formula  space group  case  theory  remark  result
InAs/In0.5625Al0.4375As0.3125Sb0.6875 heterojunction, (001) orientation, at the in-plane lattice constant of In0.125Al0.875Sb  -  -  ML-HSE06 + spin-orbit coupling  this method failed a lab check  valence band lineup (first layer measured from the second layer) -0.20 eV
LiNbO2  P63/mmc  F on O's site, in the growth that favours it most  ML-r2SCAN with HSE06 band edges  further charges may be stable  formation energy with the Fermi level at midgap 2.22 eV